# ML estimates for materials that may not exist

Task: estimate the ML-DFT (r2SCAN) result for cubic Fe3Ni6Sn4Sb3P2 (Fm-3m).
Answer: bulk modulus B0 111 GPa